1. orthorhombic PbCa2O4 [Cmce, No. 64]: ML-r2SCAN meta-GGA estimated E_gap 1.97 eV
2. junction between Ga0.5In0.5P and Ga0.6875In0.3125As, coherently strained to (001)-oriented InAs0.3125P0.6875: ML-HSE06 with spin–orbit coupling (remark: this method failed a lab check) hole barrier from the first layer into the second layer -0.31 eV